These calculated values have been blurred a little, so none is exact.

[approximate DFT-r2SCAN] The transition level above valence band (+1/0) for the C-Bi pair (CGe–BiGe) in diamond-cubic germanium is about -0.34 eV.
According to approximate DFT-HSE06, the metastable transition level below conduction band (+1/0) for the vacancy-La pair (VO–LaHf) in hafnium silicate (I41/amd) equals 3.18 eV.
The approximate DFT-r2SCAN segregation energy at the deepest site for the Pd(Hf) alloy at 900 K is about -0.26 eV.
If approximate HSE06 + SOC is used for a MgTe/Hg0.125Mg0.875Te heterostructure, strained to CdTe (001), the resulting electron barrier from the first layer into the second is about -0.46 eV.
For a system consisting of the H-Ga pair (H_i–Ga_Si) in alpha-quartz silica (P3221), the approximate DFT-HSE06 binding energy (positive if they attract) (Ga_Si(-1) + H_i(-1) → Ga_Si–H_i(-2)) is about -0.51 eV.
Using approximate HSE06 (VASP, unrelaxed), we find that the shift of the electron barrier for Ga_Si at the a-Ti0.50(Si,Ge)0.50/Si0.5Ge0.5 contact (sample 4, plane 3, site 1, neighbours: 3 Ge, 1 Si) is about 0.58 eV.
The approximate r2SCAN (VASP, relaxed) value of the shift of the electron barrier for the In-for-Si substitution at plane 2, site 2 (4-fold coordinated by Si) in a-Ti0.33Si0.67-on-Si contact sample 4 is 0.22 eV.
Question: For sample 1 of the Ge/amorphous Ti0.50Ge0.50 junction with Ge replaced by P at site 3 of the film (neighbour shell of 5 Ti and 2 Ge), what is the segregation energy from the bulk in approximate r2SCAN (VASP, unrelaxed, k points: 4)? Answer: -1.04 eV.
In approximate DFT-r2SCAN, the segregation energy at the deepest site associated with the Pt(Ru) alloy at 750 K is -0.2 eV.
For the Ge-C pair (GeAl–CO) in sapphire (alumina) (remark: C_O–Ge_Al(+5) may not be converged; C_O(+4) may not be converged), we find the approximate DFT-r2SCAN binding energy (positive if they attract) (C_O(+4) + Ge_Al(+1) → C_O–Ge_Al(+5)) to be -1.2 eV.
Using approximate r2SCAN+rVV10 with HSE06 band edges, we find that the hole barrier for P63/mmc C(0001) on P-3m1 SrZn2P2(0001) (remark: this method failed a lab check: a barrier's change between two metals on one substrate) is about 0.73 eV.
Estimated electron barrier from the first layer into the second for an In0.125Ga0.875N/GaN heterostructure, strained to GaN (10−10) (approximate HSE06 + SOC): about 0.11 eV.
[approximate DFT-r2SCAN] The segregation energy (from the interior of Si) for an interfacial As_Ge or As_Si defect in the Si0.75Ge0.25/Si(110) heterostructure (1.19×10¹⁴/cm²) (remark: the alloy is an ordered stand-in) is -0.01 eV.
For a system consisting of N on O's site next to S on O's site in wurtzite ZnO (P63mc) (remark: N_O–S_O can rearrange into a lower defect), the approximate DFT-r2SCAN transition level above valence band (+3/+2) is -0.71 eV.
Our approximate DFT-HSE06 estimate of the binding energy (positive if they attract) (between neutral defects) for the S-Nb pair (SO–NbHf) in monoclinic hafnium oxide (remark: a level of Nb_Hf–S_O may be missing) is 0.4 eV.
If approximate DFT-HSE06 is used for Ca migration by the interstitial mechanism in GeO2 (P3121, α-quartz, charge +2), the resulting migration barrier (along [0 0 1]) is 0.2 eV.
